Learned estimates of DFT results for materials that may not exist (not calculations)

At the ML-r2SCAN level, cubic Lu2Sn2O7 (space group No. 206) shows a bandgap (r2SCAN, SOC not included) of 3.15 eV.

At the ML-r2SCAN level, CaSb (space group R3m) shows a reflectivity at 550 nm of 37.3 %.

According to ML-r2SCAN, hexagonal V2NiS (space group No. 194) has a Debye-averaged speed of sound of 4.09 km/s.

At the ML-r2SCAN+rVV10 level, trigonal Np3OBrCl6 (space group No. 156) shows a mh* (ab plane) of 26.6 m0.

According to ML-r2SCAN, AlIn2GaAg4Se4S4 (space group Pc) has a DOS-weighted average phonon frequency ωav of 163 cm^-1.

According to ML-r2SCAN, TmInMo8Pt6W10 (space group P4/mmm) (remark: probably metallic, and in good metals electrons carry most of the heat) has a minimum lattice thermal conductivity κ_min of 0.90 W/m-K.

At the ML-r2SCAN level, tetragonal RbNaGdSbO5 (space group No. 129) (at 300 K) shows a volumetric heat capacity at constant volume of 2.20 MJ/(m³ K).

At the ML-r2SCAN+rVV10 with HSE06 band edges level, I4mm Pb2ZrTiO6(110) [perovskite (100)]/Cmc21 Si2N2O(010) shows a CBO (Pb2ZrTiO6 − Si2N2O) of -3.37 eV.

At the ML-r2SCAN+U level, monoclinic NiCo(WO3)2 (space group No. 5) (at 300 K) shows a volumetric heat capacity at constant volume of 2.82 MJ/(m³ K).

According to ML-r2SCAN+rVV10, rhombohedral NiAl15Sb12As4 (space group No. 160) has an atomization energy per atom of 3.62 eV/atom.

According to ML-r2SCAN, tetragonal Ba2Ru2GaSb4 (space group No. 123) has a ρ of 7.03 g cm⁻³.

At the ML-r2SCAN level, Ac2O3 (space group R-3) shows a DOS effective mass md* of the conduction band of 0.40 m0.